Crystal & Theory & Work of separation without relaxation [J/m2] \\
\hline
single-layer hafnium diselenide on a vanadium disulfide electrode & ML-r²SCAN+rVV10 & 0.27 \\
single-layer tin monoxide on a Td-MoTe$_{2}$ electrode & ML-r²SCAN+rVV10 & 0.20 \\
monolayer GaS on ZrN(100) & ML-r²SCAN+rVV10 & 1.45 \\
monolayer BiOCl on Ti3C2Cl2 & ML-r²SCAN+rVV10 & 0.21 \\